Surrogate-model predictions

According to ML-HSE06, Mg on Al's site next to interstitial Cl in α-Al2O3 in R-3c (remark: shallow levels aren't counted) has a double acceptor level (−1/−2) above E_v of 4.95 eV. At the estimated HSE06 level, In on Hf's site next to Si on O's site in monoclinic HfO2 in P21/c (remark: shallow levels aren't counted) shows a transition level (+3/+1) above E_v of 2.93 eV. According to surrogate HSE06, O on Si's site next to interstitial Mn in diamond cubic Si in Fd-3m (remark: shallow levels aren't counted) has an acceptor level (0/−1) above E_v of 1.1 eV. According to ML-HSE06, a nearest-neighbor Zr_{O}–Cuᵢ pair in ZrHfO₄ in No. 7 (chemically ordered alloy) (remark: shallow levels aren't counted) has a transition level (+5/+3) above E_v of 2.98 eV. At the estimated HSE06 level, As on Si's site next to interstitial Co in 3C-SiC in F-43m (remark: shallow levels aren't counted) shows a triple donor level (+3/+2) above E_v of 0.05 eV. According to surrogate HSE06, a nearest-neighbor Al_{Si}–Be_{Si} pair in α-quartz SiO₂ in No. 154 (remark: shallow levels aren't counted) has a triple acceptor level (−2/−3) above E_v of 4.8 eV.